Surrogate-model predictions

Compound	Functional	Remark	Result
P-6m2 TaN(10-11) on Fm-3m CoSi2(111)	ML-estimated r²SCAN+rVV10	-	ideal work of separation (W_sep) 3.6 J/m²
TbMg(111) [Pm-3m]/palladium silicide (0001) [P-62m]	ML-estimated r²SCAN+rVV10	-	ideal work of separation (W_sep) 3 J/m²
PtCoO2(0001) [R-3m]/tantalum nitride (10-10) [P-62m]	ML-estimated r²SCAN+rVV10	-	ideal work of separation (W_sep) 5.9 J/m²
P21/m V2O5(001) on P-4m2 CdZnTe2(112) [zincblende (110)]	ML-estimated r²SCAN+rVV10	-	ideal work of separation (W_sep) 0.5 J/m²
PdGa(110) [P2_13]/aluminum titanate (010) [Cmcm]	ML-estimated r²SCAN+rVV10	this method failed a lab check: work of separation	ideal work of separation (W_sep) 0.9 J/m²
magnesium aluminate (100) [Fd-3m]/MgBe2N2(10-11) [P-3m1]	ML-estimated r²SCAN+rVV10	-	ideal work of separation (W_sep) 1.5 J/m²
SrSn(001) [Cmcm]/Ti3AlN(110) [Pm-3m]	ML-estimated r²SCAN+rVV10	-	ideal work of separation (W_sep) 1.9 J/m²
sodium chloride (100) [Fm-3m]/yttrium sulfide (10-1) [P2_1/m]	ML-estimated r²SCAN+rVV10	-	ideal work of separation (W_sep) 0.4 J/m²
Fm-3m KCl(100) on P-4m2 InGaSb2(100) [zincblende (110)]	ML-estimated r²SCAN+rVV10	-	ideal work of separation (W_sep) 0.2 J/m²
P63/mmc Ta2GaC(0001) on R-3c PrAlO3(0001)	ML-estimated r²SCAN+rVV10	this method failed a lab check: work of separation	ideal work of separation (W_sep) 1.8 J/m²
MgPd(110) [Pm-3m]/silicon ditelluride (10-10) [P-3m1]	ML-estimated r²SCAN+rVV10	-	ideal work of separation (W_sep) 1.4 J/m²
P4/mmm TiAl(110) on Fdd2 Sr3P4(110)	ML-estimated r²SCAN+rVV10	this method failed a lab check: work of separation	ideal work of separation (W_sep) 1.4 J/m²
Ti2AlN(0001) [P6_3/mmc]/MgAl2Se4(0001) [R-3m]	ML-estimated r²SCAN+rVV10	this method failed a lab check: work of separation	ideal work of separation (W_sep) 1.4 J/m²
yttrium oxide (110) [Ia-3]/thulium oxide (110) [Ia-3]	ML-estimated r²SCAN+rVV10	-	ideal work of separation (W_sep) 2.9 J/m²
copper dialuminide (110) [I4/mcm]/Hf3Al3C5(0001) [P6_3/mmc]	ML-estimated r²SCAN+rVV10	-	ideal work of separation (W_sep) 2.4 J/m²
gallium(010) on top of B-terminated aluminum diboride (0001)	ML-estimated r²SCAN+rVV10	this method has passed no lab check, and failed one on pairs that react	separation work 2 J/m²